Machine-learning estimates, not calculations

{"formula": "ferroelectric orthorhombic HfO2", "case": "F_i–Mg_Hf complex", "xc": "ML-predicted HSE", "remark": "shallow levels aren't counted", "(-/3-) thermodynamic transition level above the valence band edge [eV]": 1.87}
{"formula": "ordered Hf0.5Zr0.5O2", "sg": "Pc", "case": "In_Hf–Ca_Hf complex, alloy in an ordered configuration", "xc": "ML-HSE", "remark": "shallow levels aren't counted", "acceptor ionization energy (0/-) [eV]": 0.87}
{"formula": "4H-SiC", "case": "H_i–Co_i complex", "xc": "ML-HSE", "remark": "shallow levels aren't counted", "(+/0) thermodynamic transition level above the valence band edge [eV]": 1.34}
{"formula": "beta-Ga2O3", "sg": "C2/m", "case": "O_i–Na_Ga complex", "xc": "ML-estimated HSE", "remark": "shallow levels aren't counted", "(+/0) thermodynamic transition level above the valence band edge [eV]": 1.08}